A fitted model's guesses for possibly hypothetical materials (not simulated directly).

Within ML-DFT-r2SCAN, BaMnSb2 (P4/nmm) is found to have a dielectric loss factor ε″ at 633 nm wavelength of 6.6.
LaCuGe3 (I4mm) was studied in ML-DFT-r2SCAN, where its dielectric loss factor ε″ at 633 nm wavelength equals 26.3.
Within ML-DFT-r2SCAN, VMo12Si23 (P1) is found to have a dielectric loss factor ε″ at 633 nm wavelength of 15.2.
Within ML-DFT-r2SCAN, CaSc(BO3)2 (R-3, no. 148) is found to have a dielectric loss factor ε″ at 633 nm wavelength of 0.9.
TiCr (Pm-3m, no. 221) was studied in ML-DFT-r2SCAN, where its dielectric loss factor ε″ at 633 nm wavelength equals 16.2.
C18H12NaTe12 (P-1, no. 2) was studied in ML-r2SCAN+rVV10, where its dielectric loss factor ε″ at 633 nm wavelength equals 2.9.
Within ML-DFT-r2SCAN, AcCu3 (Immm) is found to have a dielectric loss factor ε″ at 633 nm wavelength of 12.9.
Ba6Pt2In (C2/m, no. 12) was studied in ML-DFT-r2SCAN, where its dielectric loss factor ε″ at 633 nm wavelength equals 9.7.
La4AsTe3 (Cmmm) was studied in ML-r2SCAN+rVV10, where its dielectric loss factor ε″ at 633 nm wavelength equals 2.2.
PdCu6Au5 (P4/mmm, no. 123) was studied in ML-DFT-r2SCAN, where its dielectric loss factor ε″ at 633 nm wavelength equals 10.5.
Hf6BAs2 (P2/m, no. 10) was studied in ML-DFT-r2SCAN, where its dielectric loss factor ε″ at 633 nm wavelength equals 23.1.
ScZr2Au6 (P6/mmm, no. 191) was studied in ML-DFT-r2SCAN, where its dielectric loss factor ε″ at 633 nm wavelength equals 19.6.
Ta5GaB2 (I4/mcm, no. 140) was studied in ML-DFT-r2SCAN, where its dielectric loss factor ε″ at 633 nm wavelength equals 20.2.
LaGaBiSb (C2221) was studied in ML-r2SCAN+rVV10, where its dielectric loss factor ε″ at 633 nm wavelength equals 18.9.
La6GeSb3Se2 (C2/m) was studied in ML-r2SCAN+rVV10, where its dielectric loss factor ε″ at 633 nm wavelength equals 7.1.
ScMoFe4 (F-43m, no. 216) was studied in ML-DFT-r2SCAN, where its dielectric loss factor ε″ at 633 nm wavelength equals 32.7.
Ca2SnBiO6 (I4/m) was studied in ML-DFT-r2SCAN, where its dielectric loss factor ε″ at 633 nm wavelength equals 0.8.
CaPdIn (P-62m, no. 189) was studied in ML-DFT-r2SCAN, where its dielectric loss factor ε″ at 633 nm wavelength equals 10.1.
Within ML-r2SCAN+rVV10, Y4GeCo2S (P2/m, no. 10) is found to have a dielectric loss factor ε″ at 633 nm wavelength of 15.1.
MgSrMn (I4mm, no. 107) was studied in ML-DFT-r2SCAN, where its dielectric loss factor ε″ at 633 nm wavelength equals 10.9.
Within ML-DFT-r2SCAN, Cr4SnO3 (P2/c, no. 13) is found to have a dielectric loss factor ε″ at 633 nm wavelength of 14.0.
Zr6TaTiMn2Sb2 (Cm, no. 8) was studied in ML-DFT-r2SCAN, where its dielectric loss factor ε″ at 633 nm wavelength equals 21.7.
Within ML-r2SCAN+rVV10, CaSb2Bi2 (P2_1/m, no. 11) is found to have a dielectric loss factor ε″ at 633 nm wavelength of 27.8.
Within ML-DFT-r2SCAN, TiGa2Sn2 (Pn-3m) is found to have a dielectric loss factor ε″ at 633 nm wavelength of 30.0.
Ce2Mg (P6_3/mmc, no. 194) was studied in ML-DFT-r2SCAN, where its dielectric loss factor ε″ at 633 nm wavelength equals 21.9.
Sr2IrCu3Sn4 (P-4m2) was studied in ML-DFT-r2SCAN, where its dielectric loss factor ε″ at 633 nm wavelength equals 10.6.
Within ML-DFT-r2SCAN, La4Mg4BIrRh2 (P2/m, no. 10) is found to have a dielectric loss factor ε″ at 633 nm wavelength of 16.7.
Within ML-DFT-r2SCAN, Ge2PdRh (Cmcm) is found to have a dielectric loss factor ε″ at 633 nm wavelength of 21.1.
Within ML-r2SCAN+U, InCrBr2F (P4/mmm, no. 123) is found to have a dielectric loss factor ε″ at 633 nm wavelength of 2.6.
Within ML-DFT-r2SCAN, Ba2RuRhSn6 (Fm-3m, no. 225) is found to have a dielectric loss factor ε″ at 633 nm wavelength of 22.6.
Within ML-DFT-r2SCAN, Np2Ni3SO (Imma, no. 74) is found to have a dielectric loss factor ε″ at 633 nm wavelength of 17.0.
Sr2RhAs3 (Pmm2, no. 25) was studied in ML-r2SCAN+rVV10, where its dielectric loss factor ε″ at 633 nm wavelength equals 13.2.